Estimated by a model fitted to DFT

Task: estimate the estimated r2SCAN+rVV10 result for P63/mcm Y5Ge3(10-10) on P6/mmm HfB2(10-11).
Answer: work of interfacial separation 3.2 J/m²